Predictions of a model fitted to DFT (not simulated directly).

According to ML-r2SCAN, Fe₂CaSi₂O₈ (space group P2₁/m) has an ε0 − ε∞ of 5. At the ML-r2SCAN and r2SCAN+rVV10 level, PbCd₅Li₂Cs₄Cl₁₈ (space group Pm) shows an ε0 − ε∞ of 6.